Estimated by a model fitted to DFT

cubic tantalum nitride (100)/orthorhombic platinum dioxide (010) interface by estimated r²SCAN+rVV10 (remark: this method failed a lab check: work of separation) -> ideal work of separation 4.29 J m⁻²
P-3m1 Ba5Nb4O15(0001) on P63/mmc LiNbO2(0001) by estimated r²SCAN+rVV10 -> ideal work of separation 1.97 J m⁻²
tetragonal chromium dioxide (100)/orthorhombic germanium selenide (100) interface by estimated r²SCAN+rVV10 (remark: this method failed a lab check: work of separation) -> ideal work of separation 0.67 J m⁻²
cubic zirconium dodecaboride (111)/cubic lithium antimonide (111) interface by estimated r²SCAN+rVV10 (remark: this method failed a lab check: work of separation) -> ideal work of separation 1.94 J m⁻²
Im-3m Ta(100) on Fm-3m TaC(100) by estimated r²SCAN+rVV10 -> ideal work of separation 5.3 J m⁻²
Pnma Cr3C2(101) on P63/mcm Y5Ge3(10-10) by estimated r²SCAN+rVV10 -> ideal work of separation 3.21 J m⁻²
hexagonal scandium monotelluride (10-11)/hexagonal NbAu2 (10-10) interface by estimated r²SCAN+rVV10 -> ideal work of separation 2.65 J m⁻²
R-3 CaPtF6(11-20) on R-3 CaSnF6(11-20) by estimated r²SCAN+rVV10 -> ideal work of separation 1.22 J m⁻²
Pm-3m NdHg(110) on I4/mmm NbGa3(112) by estimated r²SCAN+rVV10 -> ideal work of separation 2.18 J m⁻²
hexagonal carbon (0001)/α-CdP2 (110) interface by estimated r²SCAN+rVV10 (remark: this method failed a lab check: work of separation) -> ideal work of separation 0.28 J m⁻²
L12 trinickel silicide (100)/tetragonal pentatungsten trisilicide (100) interface by estimated r²SCAN+rVV10 -> ideal work of separation 4.16 J m⁻²
rhombohedral boron (10-11)/rhombohedral Bi2Te2Se (0001) interface by estimated r²SCAN+rVV10 -> ideal work of separation 1.49 J m⁻²
rhombohedral lanthanum aluminate (01-12)/kesterite CZTS (001) interface by estimated r²SCAN+rVV10 -> ideal work of separation 1.46 J m⁻²
tetragonal ditantalum silicide (112)/tetragonal cobalt distannide (101) interface by estimated r²SCAN+rVV10 -> ideal work of separation 2.84 J m⁻²
bcc potassium (100)/hexagonal beryllium (0001) interface by estimated r²SCAN+rVV10 -> ideal work of separation 0.93 J m⁻²
monoclinic molybdenum dioxide (010)/tetragonal molybdenum disilicide (001) interface by estimated r²SCAN+rVV10 -> ideal work of separation 1.85 J m⁻²
hexagonal SrAg5 (0001)/cubic praseodymium hexaboride (111) interface by estimated r²SCAN+rVV10 -> ideal work of separation 1.63 J m⁻²
rhodium (111) on rutile-type titanium dioxide (100) by estimated r²SCAN+rVV10 (remark: this method failed a lab check: a work of adhesion's change between two substrates) -> ideal work of separation 1.14 J m⁻²
aluminum (001) on SnO2-terminated barium stannate (001) by estimated r²SCAN+rVV10 (remark: this method failed a lab check: a work of adhesion's change between two substrates) -> ideal work of separation 1.95 J m⁻²
tetragonal lead chlorofluoride (001)/chalcopyrite magnesium germanium arsenide (100) interface by estimated r²SCAN+rVV10 -> ideal work of separation 0.52 J m⁻²
hexagonal Nb4AlC3 (0001)/hexagonal dysprosium (0001) interface by estimated r²SCAN+rVV10 -> ideal work of separation 3.25 J m⁻²
Fm-3m Pd(111) on P42/nmc HfO2(100) by estimated r²SCAN+rVV10 (remark: this method failed a lab check: work of separation) -> ideal work of separation 1.5 J m⁻²
orthorhombic cobalt digermanide (110)/orthorhombic niobium monoboride (010) interface by estimated r²SCAN+rVV10 -> ideal work of separation 4.45 J m⁻²
I4/mcm W5Si3(101) on Pm-3m NbRh3(111) by estimated r²SCAN+rVV10 -> ideal work of separation 4.99 J m⁻²